# Machine-learning estimates (not simulated directly)

ML-r2SCAN+rVV10 gives Fr3CsLi2Cl14 in Cmmm a predicted band gap in the presence of spin-orbit coupling of 2.30 eV.
ML-r2SCAN+rVV10 predicts that Nd3MnTe5 in P63/mcm (remark: 4f moments left out) has a logarithmic volume derivative of the magnetic moment of 0.21.
ML-r²SCAN gives Be₁₇Al₃SiPd₄Ru₂ in #121 a Poisson's ratio ν of 0.218.
ML-r²SCAN predicts that Eu₂Au₄Al₃Ge in #115 has a wavelength of the reflectance dip of 504 nm.